Estimates, from a fitted model

Table. ML-estimated optical dielectric constant.
Ga₆Sr₃Rb₂B₆Te₂₂: 7.1
PbIN: 7.8
Tl₃Dy₂H₁₅: 5.4
Mg5Cr6SiO16: 3.91
FeTlO₂: 5.7
Rb₂Zn₂S₄Pb₅O₂₀: 3.45
Fe₂Yb₃Ba₂F₁₉: 2.34
CGe₀.₁Si₀.₉O₄ (I4₁/amd): 2.27
Ge₃SbBr₉: 4.37
NbRbGeO₅: 3.62
Cu₀.₁Zn₀.₉Fe₂Se₄: 10.5
Y₀.₄₅Hf₀.₅₅O₁.₉ (Fm3̄m): 4.10
Co₀.₈Zn₀.₂F₂: 2.25
Cd₀.₉₂Zn₀.₀₈As₂: 11.1
Ru₀.₈Mo₀.₂S₁.₉₆: 14.1
FeI₃: 6.0
K0.5Rb0.5CoF3: 2.15
Sr3Mg2Fe12SiO25: 4.17
GdAsSe₄ (P2/c): 8.6
NbLiSiO₅: 3.68
Co₂La₈Si₇O₂₈: 3.39
Ag₂Tl₂Al₂TeSe₄: 7.5
CrSbTeSe2: 16.9
Al0.9PGa0.1: 7.5